Machine-learning estimates, not calculations

Calculations on the dimolybdenum nitride (001) (anti-anatase structure)–aluminum(111) interface with surrogate r2SCAN+rVV10 (remark: this method has passed no lab check, and failed one on pairs that react) yield a work of separation of 2.9 J/m². With surrogate r2SCAN+rVV10, we obtain for Fm-3m SrO(100) on C2/m Zn2V2O7(110) a work of separation of 0.6 J/m². With surrogate r2SCAN+rVV10, we obtain for a CuAu(110) (P4/mmm)/titanium diselenide (0001) (P-3m1) junction a work of separation of 1 J/m². Calculations on a titanium trialuminide (112) (I4/mmm)/NbIr3(110) (Pm-3m) junction with surrogate r2SCAN+rVV10 yield a work of separation of 5.1 J/m². With surrogate r2SCAN+rVV10, we obtain for the tantalum(V) nitride (110) (pseudobrookite structure)–zinc(0001) interface (remark: this method failed its lab check) a work of separation of 0.9 J/m². Calculations on Fm-3m TbTe(100) on P63cm YInO3(10-10) with surrogate r2SCAN+rVV10 (remark: this method failed a lab check: work of separation) yield a work of separation of 1.4 J/m². Calculations on a NdPt2(111) (Fd-3m)/PdCoO2(01-12) (R-3m) junction with surrogate r2SCAN+rVV10 yield a work of separation of 3 J/m². With surrogate r2SCAN+rVV10, we obtain for P6/mmm YCo5(11-21) on P6322 Ni3N(10-11) a work of separation of 4.1 J/m². Calculations on a Ti2AlC(0001) (P6_3/mmc)/lanthanum vanadate (010) (P2_1/c) junction with surrogate r2SCAN+rVV10 (remark: this method failed a lab check: work of separation) yield a work of separation of 2.6 J/m². With surrogate r2SCAN+rVV10, we obtain for a ScPt(111) (Pm-3m)/Co2FeAl(111) (Fm-3m) junction a work of separation of 3.5 J/m². Calculations on a Mg4Nb2O9(0001) (P-3c1)/tin monosulfide (100) (Pnma) junction with surrogate r2SCAN+rVV10 yield a work of separation of 0.6 J/m². Calculations on a magnesium(10-10) (P6_3/mmc)/MgPd(110) (Pm-3m) junction with surrogate r2SCAN+rVV10 yield a work of separation of 1.9 J/m².